Estimated by a model fitted to DFT

[estimated r2SCAN+rVV10] Ag2F(10-10) (P-3m1) grown on YSi2(11-20) (P6/mmm): work of separation = 1.66 J/m²
[estimated r2SCAN+rVV10] LaH2(111) (Fm-3m) grown on CuAu3(100) (Pm-3m): work of separation = 2.37 J/m²
[estimated r2SCAN+rVV10] C2/m Y2Si2O7(110) on P-3m1 Pr2O2S(0001): work of separation = 1.44 J/m²
[estimated r2SCAN+rVV10] B6O(01-12) (R-3m) grown on RbI(100) (Fm-3m): work of separation = 0.56 J/m²
[estimated r2SCAN+rVV10] Li(110) on top of Hf-terminated HfB2(0001) (aluminium diboride type) (remark: this method has passed no lab check, and failed one on pairs that react): work of separation = 2.17 J/m²
[estimated r2SCAN+rVV10] CuAu(001) (P4/mmm) grown on YMg(111) (Pm-3m): work of separation = 3.58 J/m²
[estimated r2SCAN+rVV10] Cu(100) (Fm-3m) grown on C(111) (Fd-3m) (remark: this method failed a lab check: work of separation): work of separation = 3.85 J/m²
[estimated r2SCAN+rVV10] PdCu3(110) (Pm-3m) grown on YNi2(110) (Fd-3m): work of separation = 4.23 J/m²
[estimated r2SCAN+rVV10] I4/mcm Mo2B(101) on Cmc21 BaZnF4(110) (remark: this method failed a lab check: work of separation): work of separation = 1.6 J/m²
[estimated r2SCAN+rVV10] MgTe2(100) (Pa-3) grown on CdO(100) (Fm-3m): work of separation = 0.43 J/m²
[estimated r2SCAN+rVV10] Fm-3m NiSi2(111) on R-3m Sb(01-15): work of separation = 0.77 J/m²
[estimated r2SCAN+rVV10] Pm-3m TiTc(110) on I41/amd WB(112): work of separation = 5.21 J/m²
[estimated r2SCAN+rVV10] V3Sn(100) (Pm-3n) grown on TbZn(100) (Pm-3m): work of separation = 3.46 J/m²
[estimated r2SCAN+rVV10] R-3m PdCoO2(01-15) on Fm-3m TiC(100): work of separation = 1.94 J/m²
[estimated r2SCAN+rVV10] Cmcm ZrGe2(001) on Pm-3m KMgF3(100) (remark: this method failed a lab check: work of separation): work of separation = 0.63 J/m²
[estimated r2SCAN+rVV10] P6/mmm YCu5(0001) on P6/mmm LaCu2(0001): work of separation = 3 J/m²
[estimated r2SCAN+rVV10] Ta2Ni(101) (I4/mcm) grown on TiSi(001) (Pnma): work of separation = 3.85 J/m²
[estimated r2SCAN+rVV10] R-3m PdCoO2(01-15) on Pm-3m ScAl3(111): work of separation = 3.69 J/m²
[estimated r2SCAN+rVV10] ZrRu(100) (Pm-3m) grown on YbHg(100) (Pm-3m): work of separation = 3.14 J/m²
[estimated r2SCAN+rVV10] RuO2(100) (P42/mnm) grown on NdZn(110) (Pm-3m): work of separation = 3.95 J/m²
[estimated r2SCAN+rVV10] Ni(001) on top of ZrC(001) (rock salt type) (remark: this method has passed no lab check, and failed one on pairs that react): work of separation = 3.34 J/m²
[estimated r2SCAN+rVV10] YRh2(110) (Fd-3m) grown on TaC(100) (Fm-3m): work of separation = 2.98 J/m²
[estimated r2SCAN+rVV10] P4/nmm LaOF(001) on Pa-3 RuS2(100): work of separation = 1.28 J/m²
[estimated r2SCAN+rVV10] NbRu(110) (P4/mmm) grown on HgCdTe2(001) (P-4m2) [zincblende (100)] (remark: this method failed a lab check: work of separation): work of separation = 2.11 J/m²